A fitted model's guesses for real and hypothetical materials.

Formula & Space group & Functional & Estimated band gap [eV] \\
\hline
Ag4AuIn & C2/m & ML-r2SCAN & 0.00 \\
RbTi₃Bi₄ & P2₁/c & ML-r2SCAN & 0.00 \\
Ba₃Cu₂ & P4/mbm & ML-r2SCAN & 0.00 \\
Ge2WAu & P4/mmm & ML-r2SCAN & 0.00 \\